{"formula": "V4Re4Ir7O", "sg": "No. 59", "xc": "ML-r²SCAN", "450 nm reflectance [%]": 61}
{"formula": "MgMnSnO4", "sg": "No. 74", "xc": "ML-r2SCAN+U", "largest sphere-integrated spin magnetisation [Bohr magnetons]": 4.2}